Compound	Space group	System	Functional	Remark	Result
β-Al1.25In0.25Ga0.5O3/β-(Al0.125Ga0.875)2O3 heterojunction, coherently strained to (−201)-oriented β-Al0.75In0.5Ga0.75O3	-	-	an ML model of a dielectric-dependent hybrid + SOC	this method failed a lab check	valence band step from β-Al0.25Ga1.75O3 to β-Al1.25In0.25Ga0.5O3 -0.15 eV
Zr3W2N6	R-3m	-	ML-r2SCAN+rVV10	-	bulk modulus B_0 243 GPa
InGaAs (18.75% In)/Al0.875Ga0.125As0.8125Sb0.1875 heterojunction, coherently strained to (001)-oriented GaAs	-	-	ML-HSE06 + SOC	this method failed a lab check	valence band step from Al0.875Ga0.125As0.8125Sb0.1875 to In0.1875Ga0.8125As 0.21 eV
Cd2AlTaO6	R-3	-	ML-HSE	-	estimated E_gap 4.44 eV
Ta (110)/MoSi-terminated Mo3Si (001)	-	-	ML-r2SCAN+rVV10	this method failed a lab check	interfacial work of separation 4.75 J/m²
BaTi4(SbO4)6	R-3	-	ML-r2SCAN+U	-	valence-band hole effective mass 7.6 mₑ
GaSe	P-6m2	N on Se's site	ML-HSE	further charges may be stable	charge-state transition level (-1/0) referenced to the VBM 0.21 eV
β-(Al0.125Ga0.875)2O3/β-Al0.25In0.5Ga1.25O3 heterojunction, coherently strained to (−201)-oriented β-AlGaO3	-	-	an ML model of a dielectric-dependent hybrid + SOC	this method failed a lab check	conduction band step from β-Al0.25Ga1.75O3 to β-Al0.25In0.5Ga1.25O3 -0.34 eV
Zn2ThZrN4	P3121	-	ML-r²SCAN	-	modulus of rigidity 71 GPa
Ag4Au3Zn	Immm	-	ML-r²SCAN	-	E_f -0.07 eV/atom
HfTa2B4	Immm	-	ML-r²SCAN	-	plasma energy ħω_p 4.17 eV
Fe5As	Cmmm	(001) surface	ML-r²SCAN	-	electron work function 4.24 eV
P21212 Pd7Se4(010) on Fd-3m Si(100)	-	-	ML-r2SCAN+rVV10	this method failed a lab check	interfacial work of separation 2.81 J/m²
ZrTl3(001) slab	I4/mmm	-	ML-r²SCAN	-	surface energy γ 0.64 J/m²
Fr2SrCdAt6	P2_1/c	-	ML-r2SCAN+rVV10	-	E_f -1.28 eV/atom
Sr2LaAl12VCo2	Ima2	-	ML-r²SCAN	-	E_f -0.31 eV/atom
MgPtO	P4/mmm	-	ML-r²SCAN	-	E_f -1.60 eV/atom
Li5Ca3PbCl13	P21	-	ML-r2SCAN+rVV10	-	valence-band hole effective mass 4.2 mₑ
ThSi(001) slab	Cmcm	-	ML-r²SCAN	-	electron work function 3.01 eV
Re	P6_3/mmc	dilute Si impurity	ML-r²SCAN	-	ΔH_sol (elemental solute reference) 0.02 eV
Ca2TeSe	R-3m	-	ML-r2SCAN+rVV10	-	m_e* 0.39 mₑ
InGaAs (25% In)/In0.125Al0.3125Ga0.5625P heterojunction, coherently strained to (110)-oriented AlP	-	-	ML-HSE06 + SOC	this method failed a lab check	conduction band step from In0.25Ga0.75As to In0.125Al0.3125Ga0.5625P 0.29 eV
SrLa4Al4TiO15	Cmmm	at 300 K	ML-r²SCAN	-	isotopically pure lattice thermal conductivity 5.8 W/m·K
Y12In3Mn	P4/mmm	-	ML-r²SCAN	-	E_f -0.23 eV/atom